Output of a DFT surrogate (not simulated directly)

We ran ML-HSE06 on Pr₂SrSe₂S₂ (I2₁2₁2₁) and found that its formation enthalpy is -2.24 eV/atom. When Si3GeS8O (P-1) (at 300 K) is calculated with ML-r²SCAN+rVV10, the monoisotopic lattice thermal conductivity is 2.61 W/m-K.